Estimated by a model fitted to DFT

surrogate r²SCAN+rVV10 run on Hf₃Si₂ (100) (P4/mbm) deposited on LiTl (111) (Pm3̄m) finished: W_sep = 1.96 J m⁻²
surrogate r²SCAN+rVV10 run on WS₂ (0001) (P6₃/mmc) deposited on RuTe₂ (111) (Pa3̄) finished: W_sep = 0.27 J m⁻²